Predictions of a model fitted to DFT for possibly hypothetical materials.

Within ML-r2SCAN, Ba₅V₂P₂SO₆ [Fmm2, #42] is found to have a hole mass of 0.91 m_e.
Within ML-HSE06, Li₂SnAlAs₂ [I4̄2d, #122] is found to have an estimated band gap of 0.00 eV.
Within ML-r2SCAN, Li2PaF6 [P-31m] is found to have an estimated band gap of 1.21 eV.
Within ML-r2SCAN, the (01-15) surface of Ba2Fe3Ga [R-3m] is found to have a surface energy of 0.46 J/m2.
NaDyNiWO6 [P21] (at 300 K) was studied in ML-r²SCAN+U, where its isotopically pure lattice thermal conductivity equals 4.1 W/(m K).
Within ML-HSE06, LiRa₂ReO₆ [Fm3̄m, #225] is found to have an estimated band gap of 3.29 eV.
SrSnO3/KNb0.5Sb0.5O3 on Ba0.5Pb0.5GeO3(001) was studied in an ML model of a dielectric-dependent hybrid + SOC (remark: this method failed a lab check), where its electron barrier from the first layer into the second equals 0.30 eV.
Within ML-r²SCAN with HSE06's shift, non-crystalline SiAlON (35 at.% Si, 3.5 at.% Al, 34.5 at.% O and 27.1 at.% N) (remark: a learned potential made the glass; this method failed a lab check) is found to have an estimated Tauc gap of 5.30 eV.
Within ML-HSE06, Mg₄ScSbTe₄ [Imm2, #44] is found to have an estimated band gap of 1.63 eV.
Within ML-r²SCAN with HSE06's shift, amorphous As39La13Zr48 (remark: a learned potential made the glass; this method failed a lab check) is found to have an estimated Tauc gap of 2.68 eV.
Within ML-r2SCAN, the (010) face of Sr₄P₂O [Cmce, #64] is found to have an ionization potential of 2.98 eV.
Within ML-r2SCAN, La6Ti8Zn3Cu8Pt3 [P2] is found to have a shear modulus of 28.3 GPa.
Within ML-r2SCAN, non-crystalline Ge-As-Te-S (29 at.% As, 20 at.% Te and 12 at.% S, balance Ge) (remark: a learned potential made the glass) is found to have a static dielectric constant of 22.1.
CuSbAsTe [R3̄m, #166] was studied in ML-r²SCAN+rVV10, where its estimated band gap equals 0.00 eV.
I4/mmm Sm2O2Te(102) on Fm-3m Cu(100), fit 3 was studied in ML-r²SCAN+rVV10 (remark: this method failed a lab check), where its work of separation equals 1.27 J/m².
Within ML-r²SCAN+rVV10, ZnGa₂As₂ [R3m, #160] is found to have a bulk modulus of 70 GPa.